ML-HSE06+D3 predicts that BeAl2GeS6 (space group Cmc21) has an estimated band gap of 2.7 eV. ML-r²SCAN+rVV10 gives monolayer GaTe on In(101) a unrelaxed work of separation of 0.3 J/m². ML-r²SCAN+rVV10 with HSE06 band edges gives the Pd(100)–1L PbI2 interface (remark: this method failed a lab check) an electron barrier of 1.0 eV. an ML model of a dielectric-dependent hybrid + SOC gives a β-Ga2O3/β-(Al0.125Ga0.875)2O3 heterostructure (substrate: β-Al1.5In0.25Ga0.25O3(010)) (remark: this method failed a lab check) a hole barrier from the first layer into the second of 0.0 eV. ML-r²SCAN+rVV10 with HSE06 band edges predicts that monolayer PbI2 on Ni(100) (remark: this method failed a lab check) has an electron barrier of 1.0 eV. ML-r²SCAN+rVV10 gives amorphous Ga44Pb40Ba16 oxide (remark: a learned potential made the glass) a density of 6.5 g/cm³. ML-r²SCAN gives amorphous Fe56P26Ti13B5 (remark: a learned potential made the glass; the modulus is about 15% above a fully relaxed glass's) a Young's modulus of 153 GPa. ML-r²SCAN predicts that titanium diboride (TiB2) (space group P6/mmm) has a resistivity at 300 K of 6 μΩ cm. ML-r²SCAN+rVV10 with HSE06 band edges predicts that monoclinic Ba2TiO4(001) on cubic C(100) has a valence offset (film less substrate) of -0.8 eV. ML-RPBE gives the (0001) surface plane of Sc5Sn3Si (space group P3) an adsorption energy of CO by RPBE of -1.6 eV. an ML model of a learned potential predicts that amorphous Si70Y22Sr8 oxynitride with 30% N has a density of 3.4 g/cm³. ML-r²SCAN+rVV10 gives the (10-12) surface plane of Ba9Ca17MnO27 (space group P3m1) an ionization potential of 2.5 eV.